Estimated by a model fitted to DFT

Within ML-estimated HSE06, Mo(i) with charge +6 in Sc2O3 (bixbyite) is found to have a diffusion barrier of 2.46 eV.
Within ML-estimated r2SCAN, interstitially diffusing Hf in the +4 charge state in YOF (space group R-3m) (rhombohedral) is found to have a long-range migration barrier of 2.34 eV.
Within ML-HSE06, the interstitial Si atom in charge state +2 in BAs (space group F-43m) (zinc-blende) is found to have a migration barrier of 1.62 eV.
The N interstitial [+5] in Ga2O3 (β-phase) was studied in ML-predicted HSE06, where its migration barrier equals 1.89 eV.
Within ML-r2SCAN, the Ru interstitial in the 0 charge state in zinc-blende GaSb is found to have an energy barrier for diffusion (excluding formation) of 0.77 eV.
Within ML-estimated r2SCAN, interstitial Be [+2] in C (diamond-cubic) is found to have a kinetic barrier to long-range diffusion of 1.19 eV.
Within ML-r2SCAN, Y_C bound to a nearest-neighbour C vacancy with charge -1 in SiC (space group P63mc) (4H) is found to have a kinetic barrier to long-range diffusion of 4.79 eV.
Interstitial Ta in charge state +1 in orthorhombic Si2N2O was studied in estimated r2SCAN, where its migration barrier equals 0.88 eV.